Machine-learning estimates, not calculations

{"compound": "NiAl(110) on Nb2C(01−11) (anti-CdI2 structure)", "method": "ML-predicted r²SCAN+rVV10", "remark": "this method has passed no lab check, and failed one on pairs that react", "work of separation (WoS) [J/m2]": 3.24}
{"compound": "P6/mmm SrAg5(10-10) on P63/mmc AuSn(10-10)", "method": "ML-predicted r²SCAN+rVV10", "work of interfacial separation [J/m2]": 1.92}
{"compound": "film of YSi (010) [Cmcm] on Ru4Si3 (001) [Pnma]", "method": "ML-predicted r²SCAN+rVV10", "work of interfacial separation [J/m2]": 3.41}
{"compound": "film of Sn (110) [I4_1/amd] on BaTe3 (001) [P-42_1m]", "method": "ML-predicted r²SCAN+rVV10", "remark": "this method failed a lab check: work of separation", "work of interfacial separation [J/m2]": 0.53}
{"compound": "Pm-3m NdCd(100) on P-3m1 Sm2O2Se(01-11)", "method": "ML-predicted r²SCAN+rVV10", "remark": "this method failed a lab check: work of separation", "work of interfacial separation [J/m2]": 2.08}
{"compound": "film of AgBr (100) [Fm-3m] on Si2N2O (100) [Cmc2_1]", "method": "ML-predicted r²SCAN+rVV10", "work of interfacial separation [J/m2]": 0.96}
{"compound": "film of TbMg (110) [Pm-3m] on CoSn2 (100) [I4/mcm]", "method": "ML-predicted r²SCAN+rVV10", "work of interfacial separation [J/m2]": 1.96}
{"compound": "film of Cr (100) [Im-3m] on LaYO3 (100) [Pnma]", "method": "ML-predicted r²SCAN+rVV10", "remark": "this method failed a lab check: work of separation", "work of interfacial separation [J/m2]": 1.48}
{"compound": "P63/mmc Nd(0001) on R-3m SnSb2Te4(0001)", "method": "ML-predicted r²SCAN+rVV10", "remark": "this method failed a lab check: work of separation", "work of interfacial separation [J/m2]": 1.66}
{"compound": "CaO (001) (rock salt structure) covered by Cu (001)", "method": "ML-predicted r²SCAN+rVV10", "remark": "this method failed a lab check: a work of adhesion's change between two substrates", "work of separation (WoS) [J/m2]": 0.89}
{"compound": "P63/mcm Hf5Ge3(10-10) on I4/mcm Mo2B(211)", "method": "ML-predicted r²SCAN+rVV10", "work of interfacial separation [J/m2]": 4.46}
{"compound": "film of SrMg2Sb2 (0001) [P-3m1] on BaZrO3 (110) [Pm-3m]", "method": "ML-predicted r²SCAN+rVV10", "work of interfacial separation [J/m2]": 0.99}
{"compound": "BiOCl (001) (matlockite structure) covered by Cu3Au (111)", "method": "ML-predicted r²SCAN+rVV10", "remark": "this method failed a lab check: a work of adhesion's change between two substrates", "work of separation (WoS) [J/m2]": 0.51}
{"compound": "film of Pb (111) [Fm-3m] on IrO2 (100) [P4_2/mnm]", "method": "ML-predicted r²SCAN+rVV10", "work of interfacial separation [J/m2]": 2.12}
{"compound": "Cu(001) on PtCoO2(01−12) (delafossite structure)", "method": "ML-predicted r²SCAN+rVV10", "remark": "this method has passed no lab check, and failed one on pairs that react", "work of separation (WoS) [J/m2]": 2.4}
{"compound": "I4/mcm Mo5Ge3(110) on Pbcn Rh2O3(001)", "method": "ML-predicted r²SCAN+rVV10", "remark": "this method failed a lab check: work of separation", "work of interfacial separation [J/m2]": 3.96}
{"compound": "R-3m As(0001) on Fm-3m Ag(111)", "method": "ML-predicted r²SCAN+rVV10", "work of interfacial separation [J/m2]": 1.02}
{"compound": "Mg(0001) on LiNbO3(11−20) (lithium niobate structure)", "method": "ML-predicted r²SCAN+rVV10", "remark": "this method failed a lab check: a work of adhesion's change between two substrates", "work of separation (WoS) [J/m2]": 1.14}
{"compound": "P-3m1 PtTe2(0001) on P63/mmc BN(0001)", "method": "ML-predicted r²SCAN+rVV10", "remark": "this method failed a lab check: work of separation", "work of interfacial separation [J/m2]": 0.29}
{"compound": "Pb(111) on LiNbO3(11−20) (lithium niobate structure)", "method": "ML-predicted r²SCAN+rVV10", "remark": "this method failed a lab check: a work of adhesion's change between two substrates", "work of separation (WoS) [J/m2]": 0.36}
{"compound": "film of Nb4N5 (100) [I4/m] on HoHg (110) [Pm-3m]", "method": "ML-predicted r²SCAN+rVV10", "work of interfacial separation [J/m2]": 2.68}
{"compound": "film of ZrS3 (001) [P2_1/m] on Zn2SnO4 (010) [Imma] [spinel (110)]", "method": "ML-predicted r²SCAN+rVV10", "work of interfacial separation [J/m2]": 0.4}
{"compound": "film of Ti4O5 (101) [I4/m] on CdCl2 (0001) [R-3m]", "method": "ML-predicted r²SCAN+rVV10", "remark": "this method failed a lab check: work of separation", "work of interfacial separation [J/m2]": 1.62}
{"compound": "KTaO3 (110) (cubic perovskite structure) covered by Pt3Sn (111)", "method": "ML-predicted r²SCAN+rVV10", "remark": "this method failed a lab check: a work of adhesion's change between two substrates", "work of separation (WoS) [J/m2]": 0.72}
{"compound": "film of PrMg (100) [Pm-3m] on Pt2B (0001) [P6_3/mmc]", "method": "ML-predicted r²SCAN+rVV10", "work of interfacial separation [J/m2]": 3.56}
{"compound": "film of Ti5Al2C3 (0001) [R-3m] on Y5Si3 (0001) [P6_3/mcm]", "method": "ML-predicted r²SCAN+rVV10", "work of interfacial separation [J/m2]": 2.97}
{"compound": "Fd-3m LaRu2(111) on P-3m1 TiTe2(0001)", "method": "ML-predicted r²SCAN+rVV10", "work of interfacial separation [J/m2]": 1.58}
{"compound": "film of Zr3O (10-11) [R-3c] on LaScO3 (100) [Pnma]", "method": "ML-predicted r²SCAN+rVV10", "remark": "this method failed a lab check: work of separation", "work of interfacial separation [J/m2]": 1.81}
{"compound": "film of Ti (0001) [P6_3/mmc] on CaAg (010) [Cmcm]", "method": "ML-predicted r²SCAN+rVV10", "work of interfacial separation [J/m2]": 1.99}
{"compound": "R3m NiS(02-21) on P212121 Ag2SiO3(001)", "method": "ML-predicted r²SCAN+rVV10", "remark": "this method failed a lab check: work of separation", "work of interfacial separation [J/m2]": 0.99}
{"compound": "I41/amd ZrSiO4(100) on F-43m ScNiBi(110)", "method": "ML-predicted r²SCAN+rVV10", "work of interfacial separation [J/m2]": 1.75}
{"compound": "Fm-3m Ir(111) on Pnma Sr3SiO(001)", "method": "ML-predicted r²SCAN+rVV10", "remark": "this method failed a lab check: work of separation", "work of interfacial separation [J/m2]": 2.32}